Machine-learning estimates, not calculations

With ML-HSE06, we obtain for N at an O site next to Si on the Al site in rhombohedral LaAlO3 (remark: shallow levels aren't counted) a transition level for +2/+1 relative to the VBM of 1.17 eV.
Calculations on Cu at an interstitial site adjacent to Ti substituting for Hf in monoclinic HfO2 with ML-estimated HSE06 (remark: shallow levels aren't counted) yield a E_C − ε(+3/+2) of 4.98 eV.
With ML-estimated r2SCAN, we obtain for Fe interstitial in the +2 charge state in GeO2 (rutile) a migration barrier of 0.78 eV.
Calculations on a complex of a F_O substitution and an extra, interstitial N atom in rock-salt MgO with ML-HSE06 yield a complex binding energy for total charge +2 of -0.26 eV.
With estimated HSE06, we obtain for C on O's site next to a vacancy of Zn in wurtzite ZnO a pair binding energy at total charge 0 of 3.59 eV.
With estimated HSE06, we obtain for W migration by the vacancy mechanism in Sc2O3 (space group Ia-3) (bixbyite, on Sc's site, paired with a vacancy of Sc, charge 0) a hopping barrier for long-range diffusion of 3.42 eV.
With ML-predicted r2SCAN, we obtain for interstitially diffusing Re with charge +1 in BAs (zinc-blende) a rate-limiting migration barrier of 2.03 eV.
Calculations on the As_Ga-Fe_Ga pair in zinc-blende GaAs with ML-predicted HSE06 yield a binding energy for As_Ga(+1) + Fe_Ga(0) → As_Ga–Fe_Ga(+1) of 0.58 eV.
Calculations on the 1NN complex of Ga on the Hf sublattice with the Hf monovacancy in hafnon, HfSiO4 with ML-estimated HSE06 yield a binding energy (positive if they attract) (Ga_Hf(-1) + v_Hf(-4) → Ga_Hf–v_Hf(-5)) of -1 eV.
With ML-predicted HSE06, we obtain for Cr substituting Si and migrating via a Si vacancy, q = 0 in Si (space group Fd-3m) (diamond-cubic) a diffusion barrier of 1.6 eV.
Calculations on the Cu_Al-V_Al pair with charge -5 in α-Al2O3 with ML-predicted HSE06 yield a migration barrier of 2.24 eV.
With estimated r2SCAN, we obtain for Ta(i)^+1 in ZrO2 (space group P42/nmc) (tetragonal) a rate-limiting migration barrier of 2.02 eV.